According to ML-DFT-r2SCAN, EuIrSn2 (101) (space group #63) has a surface energy of 0.88 J/m2.